Within ML-r2SCAN, NaLiNpO3 (space group P21/m, monoclinic) is found to have a m_h* of 17 m_e.

Cs2BaMnWF12 (space group Pnma, orthorhombic) was studied in ML-r²SCAN+U, where its m_h* equals 39 m_e.

Within ML-r²SCAN+rVV10, C6H17NO2P2 (space group P-1, triclinic) is found to have a m_h* of 13 m_e.

Within ML-HSE06 with spin-orbit coupling where it matters, averaged at 300 K, over all directions, Mg2Zn2CdPb3Se8 (space group P212121, orthorhombic) is found to have a HSE06 mean hole effective mass m_h* of 0.6 m_e.